A dilute solid solution of yttrium in Pt (platinum) (space group Fm-3m, no. 225) was studied in ML-DFT (r2SCAN), where its heat of solution from its element equals -3.85 eV.

A dilute Ag solute in Al (space group P63/mmc) was studied in ML-DFT (r2SCAN), where its heat of solution from its element equals 0.28 eV.

Within ML-r²SCAN+rVV10, a dilute solid solution of hafnium in Te (tellurium) (space group R-3m, no. 166) is found to have a heat of solution from its element of -1.79 eV.

Within ML-DFT (r2SCAN), a dilute solid solution of scandium in Zn (zinc) (space group P6$_{3}$/mmc, no. 194) is found to have a heat of solution from its element of -0.84 eV.

Within ML-r²SCAN+rVV10, the dilute point defect F$_{C}$ in C (carbon) (space group P6$_{3}$/mmc, no. 194) is found to have a heat of solution from its element of 4.60 eV.

A dilute solid solution of magnesium in fcc silver was studied in ML-DFT (r2SCAN), where its heat of solution from its element equals -0.55 eV.

Within ML-DFT (r2SCAN), a dilute solid solution of titanium in Re (rhenium) (space group P6$_{3}$/mmc, no. 194) is found to have a heat of solution from its element of -0.52 eV.

Within ML-DFT (r2SCAN), a dilute solid solution of titanium in Ni (nickel) (space group Fm-3m, no. 225) is found to have a heat of solution from its element of -1.45 eV.